Machine-learning estimates, not calculations

At the surrogate HSE06 level, W at a site normally held by In next to Nb at a site normally held by Zn in crystalline InGaZnO4, with Ga and Zn ordered in rows shows a complex binding energy for total charge +4 of -0.89 eV.

According to ML-estimated HSE06, Ag on Si's site next to a vacancy of Si in silicon has a binding energy of the neutral pair of 3.02 eV.

According to surrogate HSE06, Al on Ti's site next to C on Ti's site in rutile TiO2 in P42/mnm has a E_B (neutral) of 0.51 eV.

According to estimated HSE06, one Nb atom in place of a host Si atom directly beside interstitial F in quartz (SiO2) in P3221 has an association energy for Nb_Si(-1) + F_i(-1) → Nb_Si–F_i(-2) of -0.03 eV.

At the ML-predicted HSE06 level, the Ga_Ge-Te_Ge complex in germanium shows a complex binding energy with E_F at mid-gap of 0.83 eV.

According to ML-predicted HSE06, Re at a Ga site next to Zr on the Ga site in β-Ga2O3 has an energy gain upon Re_Ga(0) + Zr_Ga(+1) → Re_Ga–Zr_Ga(+1) of 0.15 eV.

At the surrogate HSE06 level, I on S's site next to interstitial F in bulk 2H-MoS2 shows a binding energy (positive if they attract) (I_S(+1) + F_i(-1) → I_S–F_i(0)) of 0.48 eV.

According to estimated HSE06, Si substituting for Hf immediately neighbouring the C-on-Hf substitution in monoclinic HfO2 in P21/c has a defect-pair binding energy for C_Hf(+1) + Si_Hf(+1) → C_Hf–Si_Hf(+2) of 1.21 eV.

At the ML-predicted HSE06 level, one Ga atom in an interstitial position and a single O atom replacing N side by side in wurtzite GaN shows a fixed-charge binding energy for O_N(+1) + Ga_i(+1) + e⁻ → O_N–Ga_i(+1) of 0.4 eV.

According to surrogate HSE06, a complex of a single Fe interstitial and Ga occupying one Zn site at nearest-neighbour separation in wurtzite ZnO in P63mc has a binding energy for Ga_Zn(+1) + Fe_i(+2) → Ga_Zn–Fe_i(+3) of -1.07 eV.

At the surrogate HSE06 level, Na at a site normally held by Mg immediately neighbouring substitutional Y on the Mg site in rock-salt MgO shows a binding energy with pair and constituents neutral of 6.6 eV.

At the ML-predicted HSE06 level, S substituting for C beside Au at a Si site in 3C-SiC in F-43m shows an energy lowering upon pairing, Au_Si(-2) + S_C(+2) → Au_Si–S_C(0) of 2.8 eV.

At the surrogate HSE06 level, Li on B's site next to P on B's site in cubic BN shows a complex binding energy, Li_B(-1) + P_B(+2) → Li_B–P_B(+1) of 1.97 eV.

According to estimated HSE06, Mg on Zr's site next to interstitial O in monoclinic ZrO2 has a neutral binding energy of 1.25 eV.

According to surrogate HSE06, B replacing an Al atom paired with a Be atom occupying an Al site in rhombohedral LaAlO3 has a binding energy (attraction positive) for B_Al(+1) + Be_Al(+1) → B_Al–Be_Al(+2) of 0.51 eV.

At the ML-estimated HSE06 level, a Mo_Hf substitution paired with Si on the Hf site in hafnon, HfSiO4 shows an association energy for Mo_Hf(+2) + Si_Hf(0) → Mo_Hf–Si_Hf(+2) of 0.2 eV.

According to ML-HSE06, one Si atom in place of a host W atom paired with the Mg-on-W substitution at nearest-neighbour distance in bulk 2H-WS2 has a complex binding energy with E_F at mid-gap of 0.38 eV.

According to surrogate HSE06, the Li_i defect next to a single Li interstitial in zinc-blende GaAs has an energy lowering upon pairing, Li_i(+1) + Li_i(+1) → Li_i–Li_i(+2) of -0.3 eV.

According to surrogate HSE06, Sn in place of one Al atom paired with Zr substituting for Al in wurtzite AlN has a binding energy in the neutral charge state of 1.44 eV.

At the ML-estimated HSE06 level, Ge on Hf's site next to interstitial Be in Hf0.5Zr0.5O2 in hafnia's polar orthorhombic form, with Hf and Zr in alternate (001) planes shows a complex binding energy for total charge -1 of 1.4 eV.

At the ML-estimated HSE06 level, Zr in place of one Al atom paired with a Cu interstitial in α-Al2O3 shows a binding energy at E_F = the valence band's top of -1.08 eV.

According to surrogate HSE06, the 1NN complex of the Se interstitial with Fe occupying one Zn site in zinc-blende ZnSe has an energy lowering upon pairing, Fe_Zn(0) + Se_i(0) → Fe_Zn–Se_i(0) of 0.49 eV.

At the surrogate HSE06 level, the Ge_Cd-P_Te pair in sphalerite-type CdTe shows a binding energy evaluated at the valence band's top of 0.65 eV.

According to surrogate HSE06, substitutional Lu on the La site as a nearest neighbour of Si substituting for La in hexagonal La2O3 has a binding energy (positive if they attract) (Lu_La(0) + Si_La(+1) → Lu_La–Si_La(+1)) of 0.23 eV.

At the ML-estimated HSE06 level, one Sr atom in place of a host Zn atom paired with Ag at a site normally held by Zn at nearest-neighbour distance in zinc-blende ZnS shows a charge-conserving binding energy for Ag_Zn(0) + Sr_Zn(0) → Ag_Zn–Sr_Zn(0) of 0.12 eV.

According to ML-HSE06, Al on Ga's site next to interstitial Na in zinc-blende GaP has an equilibrium binding energy at the valence band's top of 0.01 eV.

At the ML-estimated HSE06 level, C at an O site next to a Cl atom at an interstitial site in ceria (CeO2) shows a fixed-charge binding energy for C_O(-2) + Cl_i(0) → C_O–Cl_i(-2) of 0.72 eV.

According to ML-HSE06, a complex of B on the Zn site and Ca at a Zn site in zinc-blende ZnTe has a pair binding energy for a Fermi level at the valence band's top of 0.29 eV.

At the estimated HSE06 level, As on In's site next to interstitial N in bixbyite In2O3 shows an equilibrium binding energy at the host's own trapped hole's level of -1.13 eV.

According to ML-estimated HSE06, the Be_Si-C_O pair in zircon, ZrSiO4 has a complex binding energy, Be_Si(-2) + C_O(+6) → Be_Si–C_O(+4) of 5.41 eV.

According to estimated HSE06, the first-neighbour pair formed by C substituting for O and interstitial Be in C-type Sc2O3 has a binding energy associated with C_O(-2) + Be_i(+2) → C_O–Be_i(0) of 2.84 eV.

According to estimated HSE06, Ge on W's site next to Nb on W's site in bulk 2H-WSe2 has an energy released by the reaction Ge_W(-2) + Nb_W(-1) → Ge_W–Nb_W(-3) of -0.94 eV.